# Predictions of a model fitted to DFT (not first-principles results)

Formula  Symmetry  System  Method  Remark  Result
amorphous Zn51Ge19Na17Si13 oxide  -  -  ML-r2SCAN+rVV10  a learned potential made the glass  formation energy -1.9 eV/atom
cubic PtGa7  Fm-3m, cubic  -  ML-PBEsol  -  resistivity at 300 K 15 μΩ cm
double perovskite ScCa2SbO6  -  (010) slab, from the bulk band edges  ML-r²SCAN  -  ionization potential 7.1 eV
FeCu4Pd2Au4  Immm  -  ML-r²SCAN  -  bulk modulus 163 GPa